Calculated results with some random noise added

InP (space group F-43m), +3 state of Ga interstitial, zinc-blende | approximate r2SCAN | activation energy for migration (in all three dimensions) 1.84 eV
ZnO, Sn on interstitial sites with charge +2, wurtzite | approximate r2SCAN | hopping barrier for long-range diffusion (within the (0 0 1) plane) 1.01 eV